Surrogate-model predictions

| Crystal | Method | Remark | Work of separation [J/m²] |
|---|---|---|---|
| P4/nmm TaMoN(001) on Pm-3m YAg(110) | estimated r²SCAN+rVV10 | - | 2 |
| hexagonal Co (0001)/YCu5 (10-10) junction | estimated r²SCAN+rVV10 | - | 3.3 |
| Mo3Ge (100)/ZrH2 (101) junction | estimated r²SCAN+rVV10 | - | 2.7 |
| VTc (100)/HfC (100) junction | estimated r²SCAN+rVV10 | - | 3.9 |
| Immm Nb3B4(001) on Fm-3m SrF2(110) | estimated r²SCAN+rVV10 | this method failed a lab check: work of separation | 0.7 |
| P213 CoSi(111) on I4/mmm OsAl2(001) | estimated r²SCAN+rVV10 | this method failed a lab check: work of separation | 4 |
| InP (110)/AgLaOS (102) junction | estimated r²SCAN+rVV10 | - | 0.8 |
| Al (111) on top of Si-terminated W5Si3 (110) | estimated r²SCAN+rVV10 | this method has passed no lab check, and failed one on pairs that react | 2.1 |
| NbSb2 (20-1)/IrGe (011) junction | estimated r²SCAN+rVV10 | - | 1.7 |
| Zr3Te (100)/Ir3Si4 (100) junction | estimated r²SCAN+rVV10 | - | 3.4 |
| K3AuO (110)/AlSb (110) junction | estimated r²SCAN+rVV10 | - | 0.4 |
| Cu (110)/In (101) junction | estimated r²SCAN+rVV10 | - | 2.2 |
| Au (111)/Pr2O2Te (103) junction | estimated r²SCAN+rVV10 | this method failed a lab check: work of separation | 1.1 |
| Zr3AlN (021)/TiGa3 (001) junction | estimated r²SCAN+rVV10 | - | 3.3 |
| Ta (100)/TbVO4 (110) junction | estimated r²SCAN+rVV10 | this method failed a lab check: work of separation | 2.4 |
| ZrTe (10-11)/hexagonal Co (10-10) junction | estimated r²SCAN+rVV10 | - | 3.1 |
| InGaSb2 (100) [zincblende (110)]/Sr2Si (100) junction | estimated r²SCAN+rVV10 | - | 1.1 |
| Mo5Si3 (101)/Cu2SnTe3 (121) junction | estimated r²SCAN+rVV10 | - | 2.8 |
| P6/mmm BaAg5(11-21) on I4/mmm NbPd3(112) | estimated r²SCAN+rVV10 | - | 2.5 |
| IrGe (001)/Cu6Sn5 (001) junction | estimated r²SCAN+rVV10 | - | 2.6 |
| RbIO3 (11-20)/MgF2 (100) junction | estimated r²SCAN+rVV10 | - | 0.7 |
| I4/mcm W5Si3(110) on Fm-3m Ni(110) | estimated r²SCAN+rVV10 | - | 5.3 |
| C2/c LiTa3O8(110) on P2/c ScTaO4(110) | estimated r²SCAN+rVV10 | - | 0.9 |
| SrS (100)/Si3Ge (210) [diamond structure (310)] junction | estimated r²SCAN+rVV10 | - | 0.7 |
| Ta5N6 (0001)/PrH2 (111) junction | estimated r²SCAN+rVV10 | - | 1.7 |
| Nb2Se3 (10-1)/CuGaSe2 (101) junction | estimated r²SCAN+rVV10 | this method failed a lab check: work of separation | 0.4 |
| R32 Ni3Se2(01-12) on I4/mmm Ba2ZnN2(110) | estimated r²SCAN+rVV10 | this method failed a lab check: work of separation | 0.7 |
| RuAl (111)/rhombohedral MoS2 (0001) junction | estimated r²SCAN+rVV10 | this method failed a lab check: work of separation | 1.7 |
| Cr2AlC (0001)/NbRuSb (110) junction | estimated r²SCAN+rVV10 | this method failed a lab check: work of separation | 4.1 |
| CoAl2O4 (100)/SrHfO3 (010) junction | estimated r²SCAN+rVV10 | - | 2.4 |
| NbPd3 (001)/Ta2C (0001) junction | estimated r²SCAN+rVV10 | - | 5.5 |
| C2/m MgV2O6(001) on R-3c AlF3(10-14) | estimated r²SCAN+rVV10 | - | 0.8 |